Approximate values from a learned model for materials that may not exist (not simulated directly).

Calculations on largely disordered AuTi on amorphous SiO2 with ML-r2SCAN (remark: a learned potential made the glass) yield a work per unit area to separate the interface without relaxation of 1.86 J m-2. With ML-r2SCAN, we obtain for amorphous HfO2 covered by crystalline WVN2 (remark: a learned potential made the glass) a work per unit area to separate the interface without relaxation of 2.27 J m-2. With ML-r2SCAN, we obtain for crystalline Hf3WC4 on amorphous SiO2 (remark: a learned potential made the glass) a work per unit area to separate the interface without relaxation of 1.07 J m-2. With ML-r2SCAN, we obtain for amorphous Al2O3 covered by crystalline IrC (remark: a learned potential made the glass) a work per unit area to separate the interface without relaxation of 1.48 J m-2. With ML-r2SCAN, we obtain for amorphous ZrO2 covered by Ni3Ba, with 2 O/nm² at the interface (remark: a learned potential made the glass) a work per unit area to separate the interface without relaxation of 2.29 J m-2. Calculations on amorphous ZrO2 covered by PtSi3 with ML-r2SCAN (remark: a learned potential made the glass) yield a work per unit area to separate the interface without relaxation of 2.27 J m-2. Calculations on amorphous HfO2 covered by Zr3Pt with ML-r2SCAN (remark: a learned potential made the glass) yield a work per unit area to separate the interface without relaxation of 3.54 J m-2. Calculations on amorphous Al2O3 covered by crystalline Zr3TiC4 with ML-r2SCAN (remark: a learned potential made the glass) yield a work per unit area to separate the interface without relaxation of 1.91 J m-2. With ML-r2SCAN, we obtain for amorphous HfO2 covered by Hf3Ta, with 4.5 O/nm² at the interface (remark: a learned potential made the glass) a work per unit area to separate the interface without relaxation of 3.52 J m-2. Calculations on amorphous Al2O3 covered by SiRu with ML-r2SCAN (remark: a learned potential made the glass) yield a work per unit area to separate the interface without relaxation of 1.17 J m-2. Calculations on CrNb on amorphous HfO2 with ML-r2SCAN (remark: a learned potential made the glass) yield a work per unit area to separate the interface without relaxation of 3.00 J m-2. With ML-r2SCAN, we obtain for amorphous HfO2 covered by RuTa, with 2 O/nm² at the interface (remark: a learned potential made the glass) a work per unit area to separate the interface without relaxation of 3.31 J m-2. Calculations on amorphous Al2O3 covered by crystalline TaTi with ML-r2SCAN (remark: a learned potential made the glass) yield a work per unit area to separate the interface without relaxation of 3.86 J m-2. Calculations on amorphous HfSiO4 covered by crystalline WAlN2, with 2 O/nm² at the interface with ML-r2SCAN (remark: a learned potential made the glass) yield a work per unit area to separate the interface without relaxation of 2.39 J m-2. With ML-r2SCAN, we obtain for Sr3Ir on amorphous HfO2 (remark: a learned potential made the glass) a work per unit area to separate the interface without relaxation of 2.40 J m-2. Calculations on Ti3Fe on amorphous ZrO2 with 4.5 O/nm² between them with ML-r2SCAN (remark: a learned potential made the glass) yield a work per unit area to separate the interface without relaxation of 4.10 J m-2. With ML-r2SCAN, we obtain for amorphous Al2O3 covered by crystalline AlTa, with 4.5 O/nm² at the interface (remark: a learned potential made the glass) a work per unit area to separate the interface without relaxation of 2.19 J m-2. With ML-r2SCAN, we obtain for amorphous HfO2 covered by Zn3Ta (remark: a learned potential made the glass) a work per unit area to separate the interface without relaxation of 1.18 J m-2. With ML-r2SCAN, we obtain for amorphous Al2O3 covered by crystalline IrPd (remark: a learned potential made the glass) a work per unit area to separate the interface without relaxation of 1.14 J m-2. With ML-r2SCAN, we obtain for amorphous ZrO2 covered by crystalline Zr3Mg (remark: a learned potential made the glass) a work per unit area to separate the interface without relaxation of 3.91 J m-2. With ML-r2SCAN, we obtain for amorphous HfO2 covered by MoV (remark: a learned potential made the glass) a work per unit area to separate the interface without relaxation of 2.97 J m-2. With ML-r2SCAN, we obtain for amorphous HfO2 covered by AuMn, with 7 O/nm² at the interface (remark: a learned potential made the glass) a work per unit area to separate the interface without relaxation of 3.02 J m-2. With ML-r2SCAN, we obtain for amorphous SiO2 covered by Mn3Ru (remark: a learned potential made the glass) a work per unit area to separate the interface without relaxation of 1.11 J m-2. Calculations on amorphous HfSiO4 covered by Zn with ML-r2SCAN (remark: a learned potential made the glass) yield a work per unit area to separate the interface without relaxation of 0.46 J m-2.